Machine-learning estimates, not calculations

According to ML-r2SCAN+rVV10, Sr(10-10) (P63/mmc) deposited on FePt(101) (P4/mmm) has a work of separation per unit area of 2.44 J m⁻². According to ML-r2SCAN+rVV10, ScSb(100) (Fm-3m) deposited on Ti3SiC2(0001) (P63/mmc) has a work of separation per unit area of 2.79 J m⁻². At the ML-r2SCAN+rVV10 level, Ti2AlN(0001) (P63/mmc) deposited on Cu3Al(100) (Pmmn) shows a work of separation per unit area of 4.29 J m⁻². According to ML-r2SCAN+rVV10, Cu(110) (Fm-3m) deposited on Ni3B(010) (Pnma) has a work of separation per unit area of 4.23 J m⁻². At the ML-r2SCAN+rVV10 level, the Ti(0001)/VSi2(0001) interface (remark: this method has passed no lab check, and failed one on pairs that react) shows an interface separation energy of 4.67 J m⁻². According to ML-r2SCAN+rVV10, NdPt2(110) (Fd-3m) deposited on MnAs(10-10) (P63/mmc) has a work of separation per unit area of 2.37 J m⁻². According to ML-r2SCAN+rVV10, CoPt(001) (P4/mmm) deposited on TaB2(0001) (P6/mmm) has a work of separation per unit area of 6.03 J m⁻². At the ML-r2SCAN+rVV10 level, Ni(100) (Fm-3m) deposited on InF3(01-12) (R-3c) (remark: this method failed a lab check: work of separation) shows a work of separation per unit area of 1.18 J m⁻².